Estimates from a network trained on simulations for materials that may not exist

When Hg5B2Se8 [P-4] is calculated with ML-HSE06, the predicted energy gap is 1.04 eV.

We ran ML-GW (G₀W₀@r²SCAN) on YCrVO4 [Imma] and found that its predicted energy gap is 1.85 eV.

When monoclinic Tl<sub>2</sub>SiSe<sub>2</sub>S [C2/m, No. 12] is calculated with ML-GW (G₀W₀@r²SCAN), the predicted energy gap is 2.67 eV.

When Ba4Sb2O9 [P21/c] is calculated with ML-GW (G₀W₀@r²SCAN), the predicted energy gap is 4.93 eV.